We used a machine-learned model to estimate what the named method would give for every value below; these are not calculations or measurements. Some random noise has been added.

The ML-estimated HSE06 hybrid DFT binding energy of the complex for neutral pair from neutral constituents (energy cost of separating the pair) for a Na–Ca defect pair (Naᵢ–Ca_Si) in diamond cubic elemental silicon is 2.4 eV.
Modelling the Ba_Si–Ru_Ge center in zincblende Si0.5Ge0.5 (ordered alloy) with ML-estimated HSE06 hybrid DFT, one finds that the pairing energy for neutral defects (positive if bound) is about 2.2 eV.
Within ML-estimated HSE06 hybrid DFT, the binding energy of the added interstitial for interstitial Mn attached to a dopant-vacancy complex of composition CV in Ge (germanium) (remark: all defects neutral) comes to 5.0 eV.
The ML-estimated HSE06 hybrid DFT prediction for the incremental binding energy (separate cluster and interstitial minus the combined complex, all neutral) of the Ag_i defect bound to a monovacancy with four B substituted in its first shell in diamond cubic Si is 3.8 eV.
The association energy (energy cost of separating the pair) for neutral pair from neutral constituents that ML-estimated HSE06 hybrid DFT assigns to a substitutional gold atom neighboring a substitutional vanadium atom in α-germanium is 0.6 eV.
